These calculated values have been blurred a little, so none is exact.

The entry for diffusion of the Ge$_{C}$-V$_{C}$ complex in C (carbon) (Fd$\bar{3}$m, diamond-cubic, 2- charge state) records the approximate HSE06 3D migration barrier as 8.2 eV.
This section concerns the Cu$_{Zn}$-Li$_{i}$ associate in ZnO (zinc(II) oxide), whose association energy (neutral pair from neutral constituents, positive = bound) in approximate HSE06 is about 0.2 eV.
In this work, the interfacial segregation energy relative to bulk AlN for the AlN/GaN(0001) heterostructure with an interfacial N atom replaced by Te (2.85×10¹⁴ per cm²) at the approximate r²SCAN level is about -1.39 eV.
Density functional theory with approximate r²SCAN puts the E$_a$ for diffusion for diffusion of the W$_{Ru}$-V$_{Ru}$ complex in Ru (ruthenium metal) at 4.98 eV.
